Estimates from a network trained on simulations (not calculations)

Calculations on Sr3V2Cr3O13 (space group P-3m1, #164) with ML-r2SCAN+U yield a bulk modulus K of 172 GPa. With ML-r2SCAN+rVV10, we obtain for NiF2(110)/cubic ZnS(110) (remark: this method failed a lab check) a work of separation of 0.65 J/m². Calculations on the (0001) surface plane of Th3TiO (space group R3, #146) with ML-r²SCAN yield a surface energy of 1.21 J/m². With ML-r2SCAN+rVV10, we obtain for the (110) surface plane of VRu2Zn (space group Fm-3m, #225) a surface energy of 2.81 J/m². Calculations on CuPd(110)/WSi2(110) with ML-r2SCAN+rVV10 (remark: this method failed a lab check) yield a work of separation of 3.90 J/m². With ML-r²SCAN, we obtain for Hf4Cr4Si7 (space group I4/mmm, #139) a shear modulus of 112 GPa. Calculations on the (010) surface of LiCaScMoN4 (space group Pc) with ML-r²SCAN yield an ionization energy of 4.13 eV. With ML-r2SCAN, quasi-harmonic to first order, we obtain for ScAlN2 (space group Fm-3m) a r2SCAN-calculated average linear thermal expansivity at T = 300 K of 8.6 10⁻⁶/K. With ML-r²SCAN, we obtain for the (10-11) surface of RhNb2C3 (space group P-3m1) a surface energy of 1.64 J/m². Calculations on SrMg5Mn2O11 (space group P-1) with ML-r2SCAN, quasi-harmonic to first order yield a r2SCAN-calculated average linear thermal expansivity at T = 300 K of 10.4 10⁻⁶/K. Calculations on a neutral Se vacancy (V_Se) in Sn3Se (space group I-42m, #121) (Se-rich) with ML-r²SCAN yield a formation energy of 2.11 eV. Calculations on a GaZr/a-HfO2 stack with ML-r²SCAN (remark: a learned potential made the glass) yield an ideal work of separation with unrelaxed surfaces of 2.29 J/m². Calculations on BaIr4B4 (space group P4_2/n, #86) with ML-r²SCAN yield a shear modulus of 87 GPa. With ML-r²SCAN, we obtain for V3AsN (space group Cmcm, #63) a shear modulus of 84 GPa. Calculations on one copper and one antimony atom with their lattice sites swapped in Co5CuSb3 (space group P6_3/mcm, #193) (charge: 0) with ML-r²SCAN yield a site-exchange energy for two neighboring atoms of 1.24 eV. With ML-r²SCAN, we obtain for Y2AgNi3In4 (space group I-4m2) a shear modulus of 21.3 GPa.